Estimated by a model fitted to DFT

* α-quartz GeO2 in P3_121, lutetium-on-germanium substitution neighboring vanadium at an interstitial site: estimated HSE pairing energy (positive if bound) for Fermi energy at the conduction band edge 0.43 eV
* β-Si3N4 in P63/m, Zn at a site normally held by Si paired with the B-on-Si substitution at nearest-neighbour distance: ML-predicted HSE06 binding energy for all-neutral constituents 0.69 eV
* wurtzite ZnO, nearest-neighbor pair of a V_O vacancy and niobium in place of one zinc atom: ML-HSE06 fixed-charge binding energy for Nb_Zn(+2) + v_O(0) → Nb_Zn–v_O(+2) 0.08 eV
* 4H-SiC, Be in place of one Si atom next to Ta at a C site: estimated HSE06 binding energy associated with Be_Si(-2) + Ta_C(+1) → Be_Si–Ta_C(-1) 2.44 eV
* cubic Sc2O3, W at a site normally held by Sc as a nearest neighbour of As at a site normally held by O: ML-HSE06 binding energy (Fermi level at the conduction band's bottom) 0.84 eV
* cubic CdTe, complex of silicon at a cadmium site and a Cr_i interstitial: surrogate HSE06 binding energy (positive if they attract) (Si_Cd(+2) + Cr_i(0) + e⁻ → Si_Cd–Cr_i(+1)) 0.5 eV
* zinc-blende GaSb in F-43m, beryllium atom at an interstitial site beside carbon at an antimony site: estimated HSE06 binding energy (positive if they attract) (Fermi level at the valence band's top) 0.87 eV
* hexagonal La2O3, complex of substitutional F on the O site and As occupying one La site at nearest-neighbour separation: surrogate HSE06 binding energy (positive if they attract) (Fermi level at the conduction band's bottom) 1.02 eV
* diamond cubic Si, Be-on-Si substitution immediately neighbouring the F_i defect: ML-HSE06 binding energy (positive if they attract) (between neutral defects) 2.79 eV
* SiGe, ordered as zinc blende (the real alloy is random), B replacing a Si atom paired with interstitial Cu: estimated HSE06 binding energy (positive if they attract) (between neutral defects) 1.61 eV
* rutile SnO2, complex of a Nb_Sn substitution and an extra, interstitial C atom: surrogate HSE06 reaction energy gain for Nb_Sn(+1) + C_i(+2) → Nb_Sn–C_i(+3) -0.25 eV
* zinc-blende ZnTe, Ag on Zn's site next to C on Te's site: estimated HSE06 binding energy of the pair in charge state -1 0.4 eV
* hafnon, HfSiO4, Mn atom occupying a Hf site next to Se substituting for O: ML-predicted HSE06 binding energy of the neutral pair 1.11 eV
* monoclinic ZrO2, Ag_Zr-B_Zr pair: estimated HSE06 complex binding energy, Ag_Zr(-2) + B_Zr(-1) → Ag_Zr–B_Zr(-3) 0.58 eV
* polar orthorhombic HfO2, Al on Hf's site next to Mn on Hf's site: surrogate HSE06 binding energy (positive if they attract) (Fermi level at the conduction band's bottom) -0.17 eV
* rock-salt MgO, interstitial C in the first coordination shell of substitutional Na on the Mg site: ML-HSE06 charge-conserving binding energy for Na_Mg(-1) + C_i(+4) → Na_Mg–C_i(+3) 2.25 eV
* bixbyite In2O3, vacancy on the In site beside Zn on the In site: estimated HSE06 reaction energy gain for Zn_In(0) + v_In(+1) → Zn_In–v_In(+1) 1.48 eV
* HfZrO4 in Pc, nearest-neighbour configuration of substitutional As on the Hf site and one Mg atom in place of a host Hf atom, an ordered alloy: surrogate HSE06 neutral-state association energy 3.26 eV
* wurtzite AlN in P63mc, complex of a magnesium atom occupying an aluminum site and silicon on the nitrogen site: estimated HSE06 binding energy of the complex formed via Mg_Al(-1) + Si_N(+1) → Mg_Al–Si_N(0) 0.71 eV
* bulk 2H-WS2, K on W's site next to interstitial Na: ML-estimated HSE06 binding energy with pair and constituents neutral 2.05 eV
* zinc-blende AlAs in F-43m, Si_Al-Li_i complex: estimated HSE06 binding energy (positive if they attract) (Fermi level at mid-gap) -0.42 eV
* orthorhombic Si2N2O, nearest-neighbour configuration of the N-on-O substitution and a single N vacancy: ML-predicted HSE06 binding energy (positive if they attract) (N_O(+1) + v_N(+1) → N_O–v_N(+2)) 1.11 eV
* β-Ga2O3, Cu substituting for Ga next to a Ti_Ga substitution: surrogate HSE06 binding energy for Cu_Ga(0) + Ti_Ga(+1) → Cu_Ga–Ti_Ga(+1) 0.25 eV
* zircon (ZrSiO4), B at a site normally held by Si directly beside Ge at a site normally held by Zr: surrogate HSE06 binding energy (positive if they attract) (B_Si(+1) + Ge_Zr(0) → B_Si–Ge_Zr(+1)) 0.45 eV
* diamond-cubic Ge in Fd-3m, vacancy of Ge next to interstitial Cu: ML-predicted HSE06 binding energy of the pair in charge state -2 1.54 eV
* θ-Al2O3 in C2/m, nearest-neighbor pair of Ti replacing an Al atom and substitutional S on the O sublattice: estimated HSE06 binding energy of the pair in charge state +3 -0.97 eV
* alpha-GaN, complex of Y at a site normally held by Ga and an interstitial Ga atom at nearest-neighbour separation: ML-HSE06 binding energy for all-neutral constituents 0.36 eV
* alpha-quartz SiO2 in P3221, B on Si's site next to interstitial C: estimated HSE06 complex binding energy for total charge -3 -0.95 eV
* zinc-blende InP, Al on In's site next to Mn on In's site: ML-estimated HSE06 binding energy evaluated at the conduction band's bottom 0 eV
* fluorite CaF2, F at an interstitial site and an interstitial Mn atom side by side: surrogate HSE06 E_B (neutral) 5.14 eV